ML-HSE06 predicts that the (-111) surface of C9H7Mo2N7O6 (space group P-1) (from the bulk band edges) has a valence band maximum below the vacuum level of 7.3 eV.
ML-r2SCAN predicts that a dilute Pd solute in A15 Mo has a ΔH_sol (elemental solute reference) of 0.2 eV.
ML-r2SCAN gives the (110) surface of Na2CuSbS3 (space group P21/c) a valence band maximum below the vacuum level of 4.3 eV.
ML-r2SCAN gives a (10-10)-oriented Ti9Nb2Zn4Ga3 surface (space group P-3m1, trigonal) a surface formation energy of 2.0 J/m^2.
ML-r2SCAN with HSE06's shift predicts that amorphous Si55Hf29La16 oxynitride with 50% N (remark: a learned potential made the glass; this method failed a lab check) has an estimated Tauc gap of 4.0 eV.
ML-r2SCAN predicts that Ru3OsSi4 (space group R3, rhombohedral) has a low-frequency dielectric constant of 41.
ML-r2SCAN, quasi-harmonic to first order predicts that Na2PbS2 (space group C2/c, monoclinic) has a direction-averaged linear expansion coefficient αL(300 K) computed with the r2SCAN functional of 23 ppm/°C.
ML-r2SCAN+rVV10 gives the orthorhombic Ag3PS4(010)/cubic CdS(111)A interface (remark: this method failed a lab check) an ideal work of separation of 0.6 J/m^2.
ML-r2SCAN on a learned potential's paths predicts that migration of the Hf vacancy in ordered Hf0.5Zr0.5 (space group R-3m, rhombohedral) (path: the easiest) has a migration energy ΔEm of 0.8 eV.
an ML model of a dielectric-dependent hybrid+SOC gives the junction between Y0.5Bi0.5Al0.5Lu0.5O3 and KNbO3, (001) orientation, at the in-plane lattice constant of La0.5Y0.5Ga0.25Sc0.75O3 (remark: this method failed a lab check) a valence band offset Ev(first layer) − Ev(second layer) of 0.9 eV.
ML-r2SCAN predicts that Hf6ZnAl (space group P4/mmm) has a heat of formation of -0.2 eV per atom.
ML-r2SCAN predicts that a neutral O vacancy in MgHgTi2O6 (space group Cmcm) (O-rich) has a formation energy E_f of 2.8 eV.
ML-HSE06 predicts that GeS2 (space group P6_3mc, hexagonal) has a high-frequency dielectric constant ε∞ of 7.3.
ML-r2SCAN predicts that Nb2MnZr5B2 (space group P4/mbm) has an estimated VBM–CBM gap of 0.0 eV.
ML-r2SCAN gives a (0 0 1)-oriented Nb2ZrO4 surface (space group Cmcm, orthorhombic) a surface formation energy of 1.3 J/m^2.
ML-r2SCAN+rVV10 with HSE06 band edges predicts that a tetragonal MnIr(112) contact to X1-La2SiO5(010) (remark: this method failed a lab check) has an Ec − EF at the interface of 2.6 eV.